1. sodalite-type Ca4Al6O13 (100) covered by rhombohedral LaAlO3 (01-12): ML-r2SCAN+rVV10 (remark: this method failed a lab check) ideal work of separation 1.88 J m⁻²
2. orthorhombic SrCO3 (101) covered by CsCl-type NdZn (100): ML-r2SCAN+rVV10 (remark: this method failed a lab check) ideal work of separation 0.70 J m⁻²
3. orthorhombic YSi (010) covered by α-MoB (001): ML-r2SCAN+rVV10 (remark: this method failed a lab check) ideal work of separation 2.59 J m⁻²
4. tetragonal GeO2 (100) covered by fcc Au (100): ML-r2SCAN+rVV10 (remark: this method failed a lab check) ideal work of separation 0.55 J m⁻²
5. trigonal BaMg2Sb2 (0001) covered by tetragonal AgIn5Se8 (001): ML-r2SCAN+rVV10 (remark: this method failed a lab check) ideal work of separation 0.65 J m⁻²
6. hexagonal AlN (11-20) covered by cubic MgPd (111): ML-r2SCAN+rVV10 (remark: this method failed a lab check) ideal work of separation 1.80 J m⁻²
7. tetragonal Ga2AsP (100) [zincblende (110)] covered by hexagonal ZnS (0001)A [4H polytype]: ML-r2SCAN+rVV10 (remark: this method failed a lab check) ideal work of separation 1.10 J m⁻²
8. trigonal PtSe2 (0001) covered by orthorhombic W2C (101): ML-r2SCAN+rVV10 (remark: this method failed a lab check) ideal work of separation 2.14 J m⁻²